Predictions of a model fitted to DFT for real and hypothetical materials (not calculations).

Formula  Method  Remark  Work of separation [J/m²]
chalcopyrite CuBS2 (110) on top of α-AlAsO4 (0001), fit 2  ML-r²SCAN+rVV10  this method failed a lab check  0.6
monoclinic ZnWO4 (110) on top of orthorhombic KNbO3 (010)  ML-r²SCAN+rVV10  this method failed a lab check  1.2
α-Ga (100) on top of wurtz-stannite AgCd2GaS4 (110)  ML-r²SCAN+rVV10  this method failed a lab check  0.7
cubic TiN (100) on top of cubic CoGa (110)  ML-r²SCAN+rVV10  this method failed a lab check  1.7
bcc Na (110) on top of tetragonal SnO2 (100)  ML-r²SCAN+rVV10  this method failed a lab check  1.7
cubic SrPd2 (111) on top of monoclinic HfS3 (001)  ML-r²SCAN+rVV10  this method failed a lab check  1.6
hexagonal Hf5Si3 (10-10) on top of tetragonal CaHI (001)  ML-r²SCAN+rVV10  this method failed a lab check  0.6
cubic LaPt2 (100) on top of cubic SnTe (100)  ML-r²SCAN+rVV10  this method failed a lab check  1.7
tetragonal WSi2 (001) on top of cubic GaSb (100), fit 2  ML-r²SCAN+rVV10  this method failed a lab check  1.9
Pm-3m FeCo(110) on Pnma K2SO4(100)  ML-r²SCAN+rVV10  this method failed a lab check  0.4
CsCl-type NdHg (100) on top of tetragonal SnO2 (100)  ML-r²SCAN+rVV10  this method failed a lab check  4.2
trigonal MgI2 (0001) on top of orthorhombic SrCaGe (101), fit 3  ML-r²SCAN+rVV10  this method failed a lab check  0.3
cubic SiGe (110) on top of rock-salt LiI (100)  ML-r²SCAN+rVV10  this method failed a lab check  0.3
rhombohedral PtTe (0001) on top of tetragonal GeO2 (101), fit 3  ML-r²SCAN+rVV10  this method failed a lab check  0.4
Ia-3 In2O3(110) on Cm ScAl3N4(010) [wurtzite (11-20)]  ML-r²SCAN+rVV10  this method failed a lab check  2.4
orthorhombic LaRh (010) on top of cubic C (110)  ML-r²SCAN+rVV10  this method failed a lab check  3.0
cubic BaSe (100) on top of orthorhombic NbB (010), fit 2  ML-r²SCAN+rVV10  this method failed a lab check  1.4
tetragonal Mo3B2 (100) on top of fcc Cu (100)  ML-r²SCAN+rVV10  this method failed a lab check  4.0
cubic C (100) on top of rhombohedral BiF3 (01-12)  ML-r²SCAN+rVV10  this method failed a lab check  0.9
hexagonal PtSb (10-10) on top of tetragonal InGaAs2 (100) [zincblende (110)]  ML-r²SCAN+rVV10  this method failed a lab check  0.9
orthorhombic Cs2Se3 (010) on top of cubic SiC2N4 (111)  ML-r²SCAN+rVV10  this method failed a lab check  0.7
fcc Al (110) on top of Ruddlesden-Popper Ba2ZrS4 (001)  ML-r²SCAN+rVV10  this method failed a lab check  0.8
rhombohedral RbLaO2 (10-11) on top of rhombohedral Sb (0001)  ML-r²SCAN+rVV10  this method failed a lab check  0.4
cubic ScAl3 (100) on top of CsCl-type ThTe (110)  ML-r²SCAN+rVV10  this method failed a lab check  1.8
bcc Cr (100) on top of cubic MgAl2O4 (100)  ML-r²SCAN+rVV10  this method failed a lab check  2.1
I4/m Nb4N5(100) on Fddd Sc2Te3(001)  ML-r²SCAN+rVV10  this method failed a lab check  1.1
P4/nmm NdOCl(001) on P3121 Se(10-10), fit 2  ML-r²SCAN+rVV10  this method failed a lab check  0.2
orthorhombic NiGe (011) on top of tetragonal CuAu (110)  ML-r²SCAN+rVV10  this method failed a lab check  2.4
orthorhombic CrB (010) on top of rutile RuO2 (100)  ML-r²SCAN+rVV10  this method failed a lab check  4.2
tetragonal Th2N2Te (102) on top of hexagonal SrIn2P2 (0001)  ML-r²SCAN+rVV10  this method failed a lab check  1.1
β-BaCu4S3 (010) on top of β-TeO3 (01-12)  ML-r²SCAN+rVV10  this method failed a lab check  1.8
orthorhombic MgB4 (100) on top of tetragonal AgAlS2 (101), fit 2  ML-r²SCAN+rVV10  this method failed a lab check  1.2